PtAu$_{2}$Sn$_{4}$ (space group #12), (100) surface | ML-r²SCAN | surface energy: 0.76 J/m²
NaSi$_{2}$N$_{3}$ (space group #144), (01-11) surface | ML-PBEsol | surface energy: 1.89 J/m²